ML-DFT-r2SCAN predicts that In4Fe4Ir3W [P-3m1, #164] has a LSPR quality factor −ε′/ε″ (λ = 633 nm) of 0.10.
ML-DFT-r2SCAN predicts that TaPt6Cu5 [Cmmm, #65] has a LSPR quality factor −ε′/ε″ (λ = 633 nm) of 0.08.
ML-DFT-r2SCAN predicts that Mg5Al9Ga3Sn12Ge6 [P3m1, #156] has a LSPR quality factor −ε′/ε″ (λ = 633 nm) of 0.01.
ML-DFT-r2SCAN gives LaSrSn [P21/c, #14] a LSPR quality factor −ε′/ε″ (λ = 633 nm) of 0.00.
ML-DFT-r2SCAN gives GdSn2 [Cmmm, #65] a LSPR quality factor −ε′/ε″ (λ = 633 nm) of 0.19.
ML-DFT-r2SCAN predicts that Fe4CuNi4Ag [I-42m, #121] has a LSPR quality factor −ε′/ε″ (λ = 633 nm) of 0.25.
ML-DFT-r2SCAN predicts that Sr2PdAuAl4 [P212121, #19] has a LSPR quality factor −ε′/ε″ (λ = 633 nm) of 0.18.
ML-DFT-r2SCAN gives Y2ScB3 [P4/mmm, #123] a LSPR quality factor −ε′/ε″ (λ = 633 nm) of 0.06.
ML-DFT-r2SCAN predicts that Sr3ZrCr2Pd6 [R-3m] has a LSPR quality factor −ε′/ε″ (λ = 633 nm) of 0.20.
ML-r²SCAN+rVV10 gives Sr2GeTePt3 [Amm2, #38] a LSPR quality factor −ε′/ε″ (λ = 633 nm) of 0.04.
ML-DFT-r2SCAN gives Ca2Zn12Ga5 [R-3m, #166] a LSPR quality factor −ε′/ε″ (λ = 633 nm) of 0.58.
ML-DFT-r2SCAN gives Sr2Ti3Sn2O3 [P-1, #2] a LSPR quality factor −ε′/ε″ (λ = 633 nm) of 0.00.
ML-DFT-r2SCAN predicts that Ba3Mg3In2 [P-62m, #189] has a LSPR quality factor −ε′/ε″ (λ = 633 nm) of 0.49.
ML-DFT-r2SCAN gives Pt3Ni2Zn [P-3m1, #164] a LSPR quality factor −ε′/ε″ (λ = 633 nm) of 0.50.
ML-DFT-r2SCAN predicts that BaSr3Ca12 [P4/mmm, #123] has a LSPR quality factor −ε′/ε″ (λ = 633 nm) of 2.08.
ML-DFT-r2SCAN gives YAgZn4 [P6/mmm, #191] a LSPR quality factor −ε′/ε″ (λ = 633 nm) of 1.00.
ML-DFT-r2SCAN predicts that Al7GaSn21PdAu22 [R-3, #148] has a LSPR quality factor −ε′/ε″ (λ = 633 nm) of 0.63.
ML-DFT-r2SCAN predicts that Sr2Ni4PdSi3 [P-4m2, #115] has a LSPR quality factor −ε′/ε″ (λ = 633 nm) of 0.39.
ML-DFT-r2SCAN predicts that MnBe12AlCr [Cmmm, #65] has a LSPR quality factor −ε′/ε″ (λ = 633 nm) of 0.06.
ML-DFT-r2SCAN gives Hf6PtAs2 [P-62m, #189] a LSPR quality factor −ε′/ε″ (λ = 633 nm) of 0.03.
ML-DFT-r2SCAN gives AlSn4 [Im-3m, #229] a LSPR quality factor −ε′/ε″ (λ = 633 nm) of 1.81.
ML-DFT-r2SCAN gives La4RhGe [P21/m] a LSPR quality factor −ε′/ε″ (λ = 633 nm) of 0.09.
ML-DFT-r2SCAN predicts that MgPa3Co3O14 [Cmmm, #65] has a LSPR quality factor −ε′/ε″ (λ = 633 nm) of 0.00.
ML-DFT-r2SCAN predicts that LaZr9Sc6Hg3Au3 [R-3m, #166] has a LSPR quality factor −ε′/ε″ (λ = 633 nm) of 0.20.